Machine-learning estimates for possibly hypothetical materials:

- AuBi₂Sm [P4/nmm]: ML-r²SCAN+rVV10 imaginary dielectric function ε_2 (interband only) at 3 eV 14.8
- Cu₄Ga₃LiTa₂ [P4̄m2]: ML-r2SCAN imaginary dielectric function ε_2 (interband only) at 3 eV 13.7
- HfNb₂Pt₈ [C2/m]: ML-r2SCAN imaginary dielectric function ε_2 (interband only) at 3 eV 24.1
- Ta3Ga4B2W3 [I41md]: ML-r2SCAN imaginary dielectric function ε_2 (interband only) at 3 eV 19.4
- C₈Sb₇Ta₇V₁₄ [I4/mmm]: ML-r2SCAN imaginary dielectric function ε_2 (interband only) at 3 eV 14.6
- AsZr₂ [I4/mmm]: ML-r2SCAN imaginary dielectric function ε_2 (interband only) at 3 eV 11.5
- Rh2Te3 [R-3m]: ML-r²SCAN+rVV10 imaginary dielectric function ε_2 (interband only) at 3 eV 11.8
- In₅MgV₄ [P4/mmm]: ML-r2SCAN imaginary dielectric function ε_2 (interband only) at 3 eV 20.6
- CrTi₂ [C2/m]: ML-r2SCAN imaginary dielectric function ε_2 (interband only) at 3 eV 20.4
- AgCRuY₂ [P4/mmm]: ML-r2SCAN imaginary dielectric function ε_2 (interband only) at 3 eV 9.1
- Fe₃In₁₀Ir₆Pr₂ [P4̄]: ML-r2SCAN imaginary dielectric function ε_2 (interband only) at 3 eV 14.5
- YSc4Ag15 [P321]: ML-r2SCAN imaginary dielectric function ε_2 (interband only) at 3 eV 8.2
- Ag₂AuCaRh [P4/nmm]: ML-r2SCAN imaginary dielectric function ε_2 (interband only) at 3 eV 8.3
- Al₅RhSc₂ [Cmcm]: ML-r2SCAN imaginary dielectric function ε_2 (interband only) at 3 eV 15.7
- AgRhSc₄ [F4̄3m]: ML-r2SCAN imaginary dielectric function ε_2 (interband only) at 3 eV 11.5
- Cd2In2ClF [Pmc21]: ML-r²SCAN+rVV10 imaginary dielectric function ε_2 (interband only) at 3 eV 11.7
- Bi₂RuSc₆ [P6̄2m]: ML-r2SCAN imaginary dielectric function ε_2 (interband only) at 3 eV 15.3
- Ge₃In₃Pt₂ [P6̄2m]: ML-r2SCAN imaginary dielectric function ε_2 (interband only) at 3 eV 16.2
- Ba3Ta4Ga6Pd2 [R-3m]: ML-r²SCAN+rVV10 imaginary dielectric function ε_2 (interband only) at 3 eV 13.5
- BNZr₃ [Cmcm]: ML-r2SCAN imaginary dielectric function ε_2 (interband only) at 3 eV 11.3
- CaIr₆Sc₅ [Immm]: ML-r2SCAN imaginary dielectric function ε_2 (interband only) at 3 eV 6.88
- LaZr3Al2 [P63/mmc]: ML-r2SCAN imaginary dielectric function ε_2 (interband only) at 3 eV 15.0
- Al₂CrZn [Fm3̄m]: ML-r2SCAN imaginary dielectric function ε_2 (interband only) at 3 eV 18.3
- Ag₆CaFe₂Mo₆Si₂ [C2/c]: ML-r2SCAN imaginary dielectric function ε_2 (interband only) at 3 eV 17.5